Q: What does ML-r2SCAN meta-GGA give for Sc3CoNb [Fmmm]?
A: The interband imaginary permittivity ε″ at 0.75 eV is 48.7.

Q: What does ML-r2SCAN+rVV10 give for Gd4ScSn3Te3Se4 [P2/m]?
A: The interband imaginary permittivity ε″ at 0.75 eV is 6.4.

Q: What does ML-r2SCAN+rVV10 give for Sr3CaTl7Hg2Ru [C2221]?
A: The interband imaginary permittivity ε″ at 0.75 eV is 59.

Q: What does ML-r2SCAN meta-GGA give for Ca2Sr2VPt2 [C2/m]?
A: The interband imaginary permittivity ε″ at 0.75 eV is 34.4.

Task: estimate the ML-r2SCAN meta-GGA result for Sr2AlCu4Zn3 [P-4m2].
Answer: interband imaginary permittivity ε″ at 0.75 eV 58

Task: estimate the ML-r2SCAN meta-GGA result for TiZn6Al [Cmmm].
Answer: interband imaginary permittivity ε″ at 0.75 eV 43.2

Q: What does ML-r2SCAN meta-GGA give for Ag2Sn2Sb [P4/mbm]?
A: The interband imaginary permittivity ε″ at 0.75 eV is 97.

Task: estimate the ML-r2SCAN meta-GGA result for CaGa3Si [Cm].
Answer: interband imaginary permittivity ε″ at 0.75 eV 29.5

Task: estimate the ML-r2SCAN meta-GGA result for Ti4Ru2PdSn [R-3m].
Answer: interband imaginary permittivity ε″ at 0.75 eV 53

Task: estimate the ML-r2SCAN meta-GGA result for LaCaPd10 [Pmmm].
Answer: interband imaginary permittivity ε″ at 0.75 eV 40.5

Q: What does ML-r2SCAN meta-GGA give for TiPd8Ge2 [C2/m]?
A: The interband imaginary permittivity ε″ at 0.75 eV is 48.7.

Task: estimate the ML-r2SCAN meta-GGA result for ZnMgSn [P4/nmm].
Answer: interband imaginary permittivity ε″ at 0.75 eV 16.1

Q: What does ML-r2SCAN meta-GGA give for LaCo3GeC [P6/mmm]?
A: The interband imaginary permittivity ε″ at 0.75 eV is 31.7.

Task: estimate the ML-r2SCAN meta-GGA result for Y4NSeS2 [P2/m].
Answer: interband imaginary permittivity ε″ at 0.75 eV 27.6

Task: estimate the ML-r2SCAN meta-GGA result for CoPd4Ga5 [P4/mmm].
Answer: interband imaginary permittivity ε″ at 0.75 eV 25.2

Task: estimate the ML-r2SCAN meta-GGA result for Gd6Er10MnSb4P2 [P3m1].
Answer: interband imaginary permittivity ε″ at 0.75 eV 28.1